Estimates, from a fitted model

# ML-estimated Young modulus [GPa]; ML-estimated Debye temperature θ_D [K]; ML-estimated bulk modulus [GPa]; ML-estimated α_L [10⁻⁶/K]; ML-estimated melting point [K]
TiZr0.94Y0.06CN, 440 770 240 8.1 3123
Co0.76Ru0.24Si (#198), 290 580 220 10.0 1692
TaNi12, 240 420 210 11.6 1651
Ti0.62W0.38C, 521 740 300 7.1 3132
La2InNi9, 150 330 130 12.3 1478
As3FeNd, 140 300 100 13.5 1402
Ce2SN2 (P-3m1), 150 360 120 10.2 2094
Eu0.4La1.6Hf2O7, 220 440 170 7.4 2534